Formula, Space group, Functional, Result
ITa3N4, "P-4m2, no. 115", ML-r2SCAN meta-GGA, crystallographic density Dx 9.9 g/cm3
Ni2SnO3, P-3m1, ML-r2SCAN meta-GGA, E_coh per atom 4.58 eV/atom